However they are worded, all statements below give machine-learned estimates of the named method's results, not calculations or measurements. Some random noise has been added.

For a complex of interstitial Pt and substitutional Nb on the Si site at nearest-neighbour separation in SiGe (remark: all defects neutral), ML-predicted HSE06 gives the binding energy as 2.0 eV.
As for an interstitial Ni atom held at a vacancy decorated with four Bi on adjacent substitutional sites in Ge (remark: all defects neutral), the binding energy of the added interstitial with ML-predicted HSE06 comes out at 0.93 eV.
In the case of substitutional Cl on the C site adjacent to vanadium at an interstitial site in 3C-SiC, the binding energy (drop in energy from two distant neutral defects to one neutral pair) from ML-predicted HSE06 is 1.01 eV.
Checked the ML-predicted r2SCAN interfacial segregation energy (energy at the preferred interface site, taking the semiconductor interior as zero) for Se on a host lattice site at an interface site in the Sr/Si(110) stack (remark: an idealized interface) and got -4.84 eV.
Here the defect-pair binding energy for the first-neighbour pair formed by Sr on the In sublattice and a vacancy left by a missing As atom in In0.5Ga0.5As, with In and Ga in alternate (001) planes (the real alloy is mostly random) (remark: all defects neutral) is given by ML-predicted HSE06 as 1.6 eV.
The table lists the ML-predicted HSE06 pair dissociation energy (energy needed to split the neutral pair into isolated neutral defects) for one Bi atom in place of a host Se atom and one B atom in an interstitial position on neighbouring sites in bulk 2H-WSe2 as about 1.72 eV.
This section concerns In substituting for Ti with Zr at an interstitial site as its nearest neighbour in anatase TiO2, whose pair binding strength (energy by which the neutral pair lies below its separate neutral constituents) in ML-predicted HSE06 is 3.99 eV.
Here the solute segregation energy (energy with the dopant at its preferred interface site less that with it in the semiconductor) for the Si_Ge substitutional defect sitting between the Lu5Si3 (relaxed from COD 7222809) film and the Ge(001) surface (remark: an idealized interface) is given by ML-predicted r2SCAN as -0.2 eV.
Note on one W atom in place of a host Si atom immediately neighbouring Be substituting for Si in SiC (P63mc) (remark: all defects neutral): defect-defect binding energy with ML-predicted HSE06 is 1.99 eV.
